A fitted model's guesses for known or invented materials:

Calculations on Pt7Ni6Ga14Ca9 in I4/m, no. 87 with ML-DFT (r2SCAN) yield a reflectance (λ = 450 nm) of 50.5 %. With ML-DFT (r2SCAN), we obtain for Ga6Pd3La2 in P-62m, no. 189 a reflectance (λ = 450 nm) of 49.0 %. With ML-DFT (r2SCAN), we obtain for Ga12Zn6Au in R-3, no. 148 a reflectance (λ = 450 nm) of 79.9 %. With ML-DFT (r2SCAN), we obtain for La2Al4Zn4Ga4Sn3Au3 in Cm a reflectance (λ = 450 nm) of 64.3 %. Calculations on HfZrSi in I4/mmm with ML-DFT (r2SCAN) yield a reflectance (λ = 450 nm) of 48.1 %. Calculations on Mn2YGeP in Cmcm, no. 63 with ML-DFT (r2SCAN) yield a reflectance (λ = 450 nm) of 43.5 %. Calculations on Zr4SbPt in I422, no. 97 with ML-DFT (r2SCAN) yield a reflectance (λ = 450 nm) of 47.5 %. Calculations on AlZn11Cu in C2/m, no. 12 with ML-DFT (r2SCAN) yield a reflectance (λ = 450 nm) of 82.7 %. With ML-DFT (r2SCAN), we obtain for GaPdSr in P21/c, no. 14 a reflectance (λ = 450 nm) of 48.0 %. With ML-DFT (r2SCAN), we obtain for full-Heusler InHfRh2 a reflectance (λ = 450 nm) of 39.9 %. With ML-DFT (r2SCAN), we obtain for InNi2Sc2 in Cmmm, no. 65 a reflectance (λ = 450 nm) of 48.1 %. Calculations on SnCo2Al4MnN5 in P4/mmm, no. 123 with ML-DFT (r2SCAN) yield a reflectance (λ = 450 nm) of 32.7 %. Calculations on In2ZnPd2 in P-3m1, no. 164 with ML-DFT (r2SCAN) yield a reflectance (λ = 450 nm) of 53.1 %. With ML-r2SCAN+rVV10, we obtain for Sr3Ge3SbSe2 in P-6m2 a reflectance (λ = 450 nm) of 36.7 %. Calculations on ZnPdRhLa2 in P21/m, no. 11 with ML-DFT (r2SCAN) yield a reflectance (λ = 450 nm) of 49.6 %. With ML-DFT (r2SCAN), we obtain for Eu3Mg2Zn9 in Immm a reflectance (λ = 450 nm) of 61.2 %.